Machine-learning estimates for real and hypothetical materials (not calculations)

CaInIrNi in Cmc2₁, orthorhombic; ML-r2SCAN meta-GGA; resistivity times mean free path along best axis 13 ×10⁻¹⁶ Ω m²
AlCu₂InRh₂Ti₂ in P-4m2, tetragonal; ML-r2SCAN meta-GGA; resistivity times mean free path along best axis 12 ×10⁻¹⁶ Ω m²